ML-DFT-r2SCAN predicts that Li12La3As7 (No. 1) (temperature: 300) has a Tr(κ_L)/3 of the isotopically pure material at 300 K (BTE, r2SCAN functional) of 1.60 W/(m·K). ML-DFT-r2SCAN gives ScAgTe2O8 (I-4) (at 300 K) a lattice thermal conductivity κ_pure of isotopically pure material of 1.82 W/(m·K). ML-DFT-r2SCAN gives Y4Ga2O9 (No. 60) a Tr(κ_L)/3 of the isotopically pure material at 300 K (BTE, r2SCAN functional) of 2.93 W/(m·K). ML-r²SCAN+U gives CaNpVO6 (No. 14) (at a temperature of 300 K) a lattice thermal conductivity κ_pure of isotopically pure material of 2.39 W/(m·K). ML-r²SCAN+rVV10 predicts that Sr5Bi4PbSe6O6 (P422) has a Tr(κ_L)/3 of the isotopically pure material at 300 K (BTE, r2SCAN functional) of 1.31 W/(m·K). ML-r²SCAN+rVV10 predicts that Zr2Co2SnTe (No. 122) (temperature: 300) has a Tr(κ_L)/3 of the isotopically pure material at 300 K (BTE, r2SCAN functional) of 19.2 W/(m·K). ML-DFT-r2SCAN predicts that PbGaO(BO3) (No. 62) (at a temperature of 300 K) has a lattice thermal conductivity κ_pure of isotopically pure material of 3.5 W/(m·K). ML-DFT-r2SCAN predicts that BaTiN2 (No. 64) (at a temperature of 300 K) has a lattice thermal conductivity κ_pure of isotopically pure material of 3.9 W/(m·K). ML-r²SCAN+rVV10 predicts that ZnSeF6 (No. 62) (at a temperature of 300 K) has a lattice thermal conductivity κ_pure of isotopically pure material of 1.78 W/(m·K). ML-DFT-r2SCAN gives ordered ZnSe0.8S0.2 (No. 82) (temperature: 300) a Tr(κ_L)/3 of the isotopically pure material at 300 K (BTE, r2SCAN functional) of 16.7 W/(m·K). ML-DFT-r2SCAN predicts that Al2MnO4 (Ama2) (at 300 K) has a lattice thermal conductivity κ_pure of isotopically pure material of 10.1 W/(m·K). ML-DFT-r2SCAN predicts that GaB5O8(OH)2 (C2) (at 300 K) has a lattice thermal conductivity κ_pure of isotopically pure material of 21.8 W/(m·K). ML-r²SCAN+rVV10 gives Al2CS (I-42d) a Tr(κ_L)/3 of the isotopically pure material at 300 K (BTE, r2SCAN functional) of 63 W/(m·K). ML-DFT-r2SCAN gives BiAl3Te6 (No. 14) (at a temperature of 300 K) a lattice thermal conductivity κ_pure of isotopically pure material of 0.70 W/(m·K). ML-DFT-r2SCAN predicts that Li2MoO3(TeO3) (P21/c) (at 300 K) has a lattice thermal conductivity κ_pure of isotopically pure material of 2.04 W/(m·K). ML-DFT-r2SCAN predicts that Lu3AlPo6 (No. 148) has a Tr(κ_L)/3 of the isotopically pure material at 300 K (BTE, r2SCAN functional) of 1.16 W/(m·K). ML-DFT-r2SCAN predicts that Nd2FeCuRu4O14 (No. 5) (at a temperature of 300 K) has a lattice thermal conductivity κ_pure of isotopically pure material of 4.2 W/(m·K). ML-DFT-r2SCAN gives Sr2VO4Cl (No. 57) (at a temperature of 300 K) a lattice thermal conductivity κ_pure of isotopically pure material of 1.95 W/(m·K). ML-r²SCAN+rVV10 predicts that GeInSeBr (No. 97) (temperature: 300) has a Tr(κ_L)/3 of the isotopically pure material at 300 K (BTE, r2SCAN functional) of 0.79 W/(m·K). ML-r²SCAN+rVV10 predicts that ordered Mg0.5Zn0.5S (No. 115) has a Tr(κ_L)/3 of the isotopically pure material at 300 K (BTE, r2SCAN functional) of 18.8 W/(m·K). ML-r²SCAN+rVV10 predicts that Ba9Ag6Te10Se2 (C2) (at 300 K) has a lattice thermal conductivity κ_pure of isotopically pure material of 0.62 W/(m·K). ML-DFT-r2SCAN predicts that Mg2W3O8 (No. 8) has a Tr(κ_L)/3 of the isotopically pure material at 300 K (BTE, r2SCAN functional) of 15.8 W/(m·K). ML-DFT-r2SCAN predicts that Sc2Ge2O7 (No. 2) (at a temperature of 300 K) has a lattice thermal conductivity κ_pure of isotopically pure material of 4.1 W/(m·K). ML-DFT-r2SCAN predicts that BaWO4 (No. 139) (at a temperature of 300 K) has a lattice thermal conductivity κ_pure of isotopically pure material of 3.7 W/(m·K). ML-r²SCAN+rVV10 gives TcHg7MoAs7P10 (No. 198) (at a temperature of 300 K) a lattice thermal conductivity κ_pure of isotopically pure material of 0.65 W/(m·K). ML-r²SCAN+rVV10 gives HfBr2 (No. 194) (temperature: 300) a Tr(κ_L)/3 of the isotopically pure material at 300 K (BTE, r2SCAN functional) of 19.2 W/(m·K). ML-r²SCAN+rVV10 predicts that Tl3AsSe3 (No. 160) has a Tr(κ_L)/3 of the isotopically pure material at 300 K (BTE, r2SCAN functional) of 0.33 W/(m·K). ML-r²SCAN+rVV10 gives Fr2RbBi3Se6 (No. 28) a Tr(κ_L)/3 of the isotopically pure material at 300 K (BTE, r2SCAN functional) of 0.56 W/(m·K). ML-r²SCAN+rVV10 predicts that HfSn3S8 (No. 166) (at a temperature of 300 K) has a lattice thermal conductivity κ_pure of isotopically pure material of 8.2 W/(m·K). ML-r²SCAN+rVV10 predicts that Bi2TeSe2 (R3m) has a Tr(κ_L)/3 of the isotopically pure material at 300 K (BTE, r2SCAN functional) of 1.67 W/(m·K). ML-DFT-r2SCAN gives Ag2CdSiTe4 (No. 31) (at a temperature of 300 K) a lattice thermal conductivity κ_pure of isotopically pure material of 0.82 W/(m·K). ML-r²SCAN+U gives MnSO4 (Pnma) (at 300 K) a lattice thermal conductivity κ_pure of isotopically pure material of 1.95 W/(m·K).